crystal; space group; theory; plasma frequency [eV]
Zr₅IrSn₃ intermetallic; Fmm2; ML-r²SCAN; 2.53